Estimated by a model fitted to DFT

4H-silicon carbide in P6₃mc, #186, O–Pt complex (O_C–Pt_Si)
functional: surrogate DFT-HSE06
remark: shallow levels aren't counted
(-1/-2) double acceptor level above the valence band: 2.9 eV

diamond cubic silicon in Fd-3m, #227, Sb–Mn complex (Sb_Si–Mnᵢ)
functional: ML-predicted DFT-HSE06
E_bind for Sb_Si⁺¹ + Mnᵢ⁰ + e⁻ -> (Sb_Si-Mnᵢ)⁰ (positive means attraction): 0.2 eV

A-lanthanum oxide, C–Hf complex (C_O–Hf_La)
functional: estimated DFT-HSE06
E_bind for C_O⁺⁶ + Hf_La⁺¹ -> (C_O-Hf_La)⁺⁷ (positive means attraction): 0.24 eV

monoclinic hafnium oxide in P2₁/c, #14, Cu–F complex (Cuᵢ–Fᵢ)
functional: ML-predicted DFT-HSE06
E_bind for Cuᵢ⁺² + Fᵢ⁰ -> (Cuᵢ-Fᵢ)⁺² (positive means attraction): 0.57 eV

monoclinic zirconia, C–Cu complex (C_O–Cu_Zr)
functional: ML-predicted DFT-HSE06
remark: shallow levels aren't counted
(-4/-5) transition level below the conduction band: 1.1 eV

corundum alumina, Wᵢ migration, 3+ charge state
functional: ML-predicted DFT-r2SCAN
migration barrier: 3.56 eV

low quartz (silica), C–Zn complex (C_O–Zn_Si)
functional: ML-estimated DFT-HSE06
remark: shallow levels aren't counted
(+2/+1) double donor level above the valence band: 2.67 eV

HZO in Pc, #7, S–Si complex (S_O–Si_O), compositionally ordered alloy
functional: surrogate DFT-HSE06
E_bind for S_O⁰ + Si_O⁺² -> (S_O-Si_O)⁺² (positive means attraction): 1.44 eV

wurtzite aluminum nitride, Cl–H complex (Clᵢ–Hᵢ)
functional: surrogate DFT-HSE06
remark: shallow levels aren't counted
(+2/0) transition level above the valence band: 2.32 eV

α-gallium nitride, Nb–Ta complex (Nb_Ga–Ta_Ga)
functional: ML-DFT-HSE06
E_bind for Fermi level at the conduction band minimum (positive means attraction): 0.73 eV

ZB gallium arsenide, Cl–Na complex (Cl_As–Naᵢ)
functional: ML-predicted DFT-HSE06
E_bind for Cl_As⁺² + Naᵢ⁺¹ -> (Cl_As-Naᵢ)⁺³ (positive means attraction): -0.6 eV

diamond-cubic Ge in Fd-3m, Al on Ge's site next to interstitial vanadium (V, which isn't a vacancy)
functional: ML-DFT-HSE06
E_bind for neutral defects (positive means attraction): 1.25 eV

HfSiO4 in I41/amd, Ag on Si's site next to a vacancy of Si
functional: surrogate DFT-HSE06
remark: shallow levels aren't counted
(-2/-3) triple acceptor level above the valence band: 2.91 eV

rutile titanium dioxide, Br–vacancy pair moving on the O sublattice, 3+ charge state
functional: ML-predicted DFT-r2SCAN
migration barrier: 1.81 eV

IGZO in P2/m, #10, Be–Si complex (Be_Zn–Si_Ga), compositionally ordered alloy
functional: estimated DFT-HSE06
E_bind for Be_Zn⁺¹ + Si_Ga⁺¹ -> (Be_Zn-Si_Ga)⁺² (positive means attraction): -0.18 eV

rhombohedral yttrium oxyfluoride, Ruᵢ migration, 4+ charge state
functional: ML-estimated DFT-HSE06
migration barrier: 2.55 eV